Rough figures, taken from calculations and perturbed at random.

System: a complex of vanadium at an interstitial site and a substitutional Au atom in diamond cubic elemental silicon; functional: approximate HSE; binding energy of the complex (neutral pair from neutral constituents, energy released on pairing): 1.3 eV.
Here the binding energy of the complex (neutral pair from neutral constituents, energy released on pairing) for the W-Mg pair (W(In)–Mg(In)) in bixbyite indium sesquioxide is given by approximate HSE as about 2.9 eV.
The approximate HSE data give the highest solute-jump saddle-point energy Esp for N migration by the vacancy mechanism in SiC (F-43m, 3C, on C's site, paired with a vacancy of C, charge +2, unpaired electrons: 1) as 3.9 eV.
For the P-O pair (P(In)–O(P)) in ZB indium monophosphide, approximate HSE gives the binding energy of the complex (neutral pair from neutral constituents, energy released on pairing) as 1.84 eV.
Result for the BaZr0.5Ti0.5O3/KNbO3 interface, pseudomorphic on BaZr0.5Ti0.5O3(001), approximate dielectric-dependent hybrid+SOC level, valence band lineup (BaZr0.5Ti0.5O3 measured from KNbO3): about -0.12 eV.
The entry for the vacancy-Nb pair (Vac(O)–Nb(Zr)) in monoclinic zirconium oxide (P21/c, no. 14) records the approximate r²SCAN lowest energy found relative to the nearest-neighbour configuration for defects 3.75 Å apart in charge state +3 as -0.17 eV.
[approximate r²SCAN] The activation energy of diffusion for diffusion of the Mo(Cu)-Vac(Cu) complex in fcc copper is 1.88 eV.
Density functional theory with approximate HSE puts the dopant energy difference (GaP interior minus Si interior) for the H interstitial at the interface between GaP and the Si(001) substrate (1.69×10¹⁴ atoms/cm²) at 0.3 eV.
The approximate HSE data give the binding energy of the complex (neutral pair from neutral constituents, energy released on pairing) for the Mg-Cl pair (Mg(Zr)–Cl(O)) in monoclinic zirconium oxide (P21/c, no. 14) as about 4.49 eV.
Within the approximate HSE approximation, the migration energy barrier along the [0 0 1] direction for Sn hopping between interstitial positions in zircon-type ZrSiO4 (net charge 0) takes the value 0.2 eV.
For 1L-Bi2Te2Se/1L-MoS2 (remark: this method failed a lab check: barrier for holes), the valence band lineup (MoS2 measured from Bi2Te2Se) expected from approximate r²SCAN+rVV10 with HSE06 band edges is about -0.05 eV.
